However they are worded, all statements below give machine-learned estimates of the named method's results, not calculations or measurements. Some random noise has been added.

ML-r²SCAN puts the relaxed separation work (lower of the values for leaving the impurity on the film or on the substrate) for the W(110)/TaN-ended Ta2N(10-11) junction incorporating Cl at a dose of 9.9e14 cm^-2 (remark: not checked against measurements) at 0.33 J/m^2.
In this work, the separation energy per unit area (after relaxation, impurity kept on the side that minimizes the energy) for Ir(001) in contact with LiYF4(112) across an interface containing a sheet density of 7.5e14 P atoms per cm² (remark: not checked against measurements) at the ML-r²SCAN level is 0.01 J/m^2.
ML-r2SCAN+rVV10 work of separation for Rh(001) in contact with La2SiO5(-101) across an interface containing a sheet density of 9.0e14 S atoms per cm² (remark: this method failed a lab check: a work of adhesion's change between two substrates): 0.3 J/m^2.
Turning to Mo(110) deposited over 12.2 atoms/nm² of N on LaScO3(010) (remark: not checked against measurements), the ML-r²SCAN separation energy per unit area (after relaxation, impurity kept on the side that minimizes the energy) amounts to about 0.58 J/m^2.
ML-r2SCAN+rVV10 predicts the relaxed separation energy per unit area for a layer of W(110) on a substrate of Si-ended Ti3SiC2(0001) with 0.83 ML of Cr sandwiched between them (remark: this method has passed no lab check, and failed one on pairs that react) to be 5.2 J/m^2.
The entry for Ru(0001)/PdCoO2(01-12) with 7.3 atoms of Cl per square nanometre between film and substrate (remark: this method has passed no lab check, and failed one on pairs that react) records the ML-r2SCAN+rVV10 interfacial work of separation (both surfaces relaxed, impurity retained by the one that binds it more strongly) as 0.5 J/m^2.
For the work of adhesion (energy per area to part the interface into relaxed surfaces, leaving the impurity where the energy is lower) for the In(101)/RuO2(110) interface with F at 1/3 monolayer coverage (remark: this method has passed no lab check, and failed one on pairs that react), the ML-r2SCAN+rVV10 value is about 2.14 J/m^2.
The ML-r2SCAN+rVV10 number for the work of separation of Au(001) on LiTaO3(10-10) with an amount of Mg equivalent to 1.18 ML where the two meet (remark: this method failed a lab check: a work of adhesion's change between two substrates) is 0.78 J/m^2.
ML-r2SCAN+rVV10 | Cu(001) on W2C(111) with Cr at 10.2 atoms per nm² where the two meet (remark: this method has passed no lab check, and failed one on pairs that react) | work of adhesion (energy per area to part the interface into relaxed surfaces, leaving the impurity where the energy is lower) | 4.10 J/m^2
When CoSi2(111) coated with Sb(0001), with 9.1 Cl atoms per square nanometre at the boundary (remark: this method has passed no lab check, and failed one on pairs that react) is treated with ML-r2SCAN+rVV10, the relaxed separation work is 0.48 J/m^2.
We consider an overlayer of Na(110) on LaAlO3(11-20) with F at 8.7 atoms per nm² at the buried interface (remark: this method failed a lab check: a work of adhesion's change between two substrates), for which the ML-r2SCAN+rVV10 interfacial work of separation (both surfaces relaxed, impurity retained by the one that binds it more strongly) is 1.2 J/m^2.
Entry for the V(110)/NiSi2(110) boundary decorated with N at a dose of 4.9e14 cm^-2 (remark: not checked against measurements): ML-r²SCAN interfacial work of separation (both surfaces relaxed, impurity retained by the one that binds it more strongly) = 2.6 J/m^2.
We report the ML-r²SCAN relaxed work of separation (cost per unit area of detaching the film, with the impurity on the more favourable face) for the Pb(111)/NaCl(110) interface with B at an areal density of 3.7 nm^-2 (remark: not checked against measurements) as 0.3 J/m^2.
Entry for tetragonal zirconia-type ZrO2(101) covered first with C at a dose of 1.4e15 cm^-2 and then with Pd(001) (remark: this method failed a lab check: a work of adhesion's change between two substrates): ML-r2SCAN+rVV10 film-substrate work of separation (including relaxation, with the impurity remaining on the surface where it is more stable) = 0.6 J/m^2.
Turning to the RuAl(110)/W2C(101) junction incorporating an amount of Cl equivalent to 1/3 ML (remark: not checked against measurements), the ML-r²SCAN relaxed work of separation amounts to 0.14 J/m^2.
The ML-r²SCAN result for the separation energy per unit area (after relaxation, impurity kept on the side that minimizes the energy) of an overlayer of Au(111) on Re-ended ReB2(0001) with B at 0.14 monolayer coverage at the buried interface (remark: not checked against measurements) is 3.0 J/m^2.
Using ML-r²SCAN, we find that the relaxed separation work for the Cr(110)/N-ended Ti3AlN(001) interface after the addition of Cl impurities at 3.0e14 cm⁻² (remark: not checked against measurements) is 1.94 J/m^2.
We consider Os(0001) on PtCoO2(01-12) with 0.17 ML of Mg trapped beneath the film (remark: this method has passed no lab check, and failed one on pairs that react), for which the ML-r2SCAN+rVV10 relaxed film-substrate work of separation is about 1.5 J/m^2.
